Estimated by a model fitted to DFT

Within ML-predicted HSE, F in an interstitial position next to Be in an interstitial position in HfO2 [Pca2_1] (remark: shallow levels aren't counted) is found to have a transition level above valence band (+1/-1) of 4.56 eV.